Rough figures, taken from calculations and perturbed at random

C on O's site next to interstitial Cu in monoclinic HfO2 (P21/c) was studied in approximate HSE06 (remark: C_O–Cu_i(+7) may not be converged; C_O–Cu_i(+5) may not be converged; a level of C_O–Cu_i may be missing), where its ε(+7/+5) measured down from the conduction band edge equals 3.73 eV.